Machine-learned estimates follow: all values approximate what the named method would give, and none is a calculation or measurement. Some random noise has been added.

Modelling a Zn–Fe defect pair (Zn_Si–Fe_i) in zincblende Si0.5Ge0.5 (ordered alloy phase) with surrogate HSE06, one finds that the E_bind for neutral defects (positive = bound) is 1.59 eV.
Result for a S interstitial neighboring substitutional In ($\mathrm{S_{i}}$–$\mathrm{In_{Si}}$) in diamond cubic Si, surrogate HSE06 level, binding energy (positive means attraction) for neutral defects: 0.52 eV.
If surrogate HSE06 is used for the Cu–Pt complex (Cu_i–Pt_i) in α-Ge, the resulting binding energy (positive if they attract) (between neutral defects) is about 1.2 eV.
Note on the Pd_i defect held at a single Sn2V defect in Ge (remark: all defects neutral): interstitial-to-cluster binding energy with surrogate HSE06 is about 2.4 eV.
Going by surrogate HSE06, the binding energy (positive if they attract) (between neutral defects) for the Al-Ni pair (Al(i)–Ni(Ge)) in zinc-blende Si0.5Ge0.5 (ordered alloy structure) should be 2.6 eV.
Surrogate HSE06 | the vacancy-dopant cluster SbV in diamond-cubic Ge (Fd-3m) after capturing the S interstitial (remark: all defects neutral) | interstitial trapping energy | 3.1 eV
For interstitial Au held at a vacancy decorated with two Sn on adjacent substitutional sites in diamond cubic silicon (Fd-3m) (remark: all defects neutral), the surrogate HSE06 binding energy of the added interstitial is 4.41 eV.
Estimated binding energy (positive if they attract) (between neutral defects) for the Au-W pair (Au_{Ge}–Wᵢ) in germanium (surrogate HSE06): 1.3 eV.
